Surrogate-model predictions

Compound, Functional, Remark, Work of separation [J/m²]
film of ZrSi2-type HfGe2(001) on orthorhombic TlAgTe(100), ML-estimated r2SCAN+rVV10, this method failed a lab check: work of separation, 0.88